Within ML-HSE06 hybrid DFT, F on Se's site in CsAsSe2 (Pbca) (remark: further charges may be stable) is found to have an E(0/−) - E_VBM of 1.15 eV.
N-site C (C_N) in orthorhombic Ba4MgN6Si2 (Fddd, No. 70) was studied in ML-DD-RSH-CAM (remark: further charges may be stable), where its E(0/−) - E_VBM equals 1.53 eV.
Within ML-r2SCAN with HSE06 band edges, W-site Ta (Ta_W) in orthorhombic La2WO6 (lanthanum tungsten oxide) (P2_12_12_1, No. 19) (remark: further charges may be stable) is found to have an E(0/−) - E_VBM of 1.08 eV.
Within ML-HSE06 hybrid DFT, Y-site Ca (Ca_Y) in hexagonal YGaO3 (yttrium gallium oxide) (P6_3/mmc, No. 194) (remark: further charges may be stable) is found to have an E(0/−) - E_VBM of 0.62 eV.
Within ML-DD-RSH-CAM, S-site Se (Se_S) in orthorhombic BaGe4Rh2S6 (Pbca, No. 61) (remark: further charges may be stable) is found to have an E(0/−) - E_VBM of 2.08 eV.
Within ML-DD-RSH-CAM, interstitial N (N_i) in orthorhombic indium niobate (InNbO4) (Pbcn, No. 60) (remark: further charges may be stable) is found to have an E(0/−) - E_VBM of 3.57 eV.
A Eu atom occupying a Sc lattice site in yttrium orthoscandate (Ibca) was studied in ML-r2SCAN with HSE06 band edges (remark: further charges may be stable), where its E(0/−) - E_VBM equals 4.07 eV.
Si-site P (P_Si) in triclinic Na2SiO2(OH)2·4H2O (P-1, No. 2) was studied in ML-r2SCAN+rVV10 with HSE06 band edges (remark: further charges may be stable), where its E(0/−) - E_VBM equals 5.24 eV.
P-site Sb (Sb_P) in triclinic HO6P2Tl (P-1, No. 2) was studied in ML-HSE06 hybrid DFT (remark: further charges may be stable), where its E(0/−) - E_VBM equals 3.54 eV.
Zn-site Li (Li_Zn) in tetragonal K3ZnH5 (potassium zinc hydride) (I4/mcm, No. 140) was studied in ML-r2SCAN with HSE06 band edges (remark: further charges may be stable), where its E(0/−) - E_VBM equals 1.47 eV.
Within ML-HSE06 hybrid DFT, K on Mg's site in MgTe (F-43m) (remark: further charges may be stable) is found to have an E(0/−) - E_VBM of 0.72 eV.
Cl vacancy in KCl (Fm-3m) was studied in ML-DD-RSH-CAM (remark: further charges may be stable), where its E(0/−) - E_VBM equals 7.81 eV.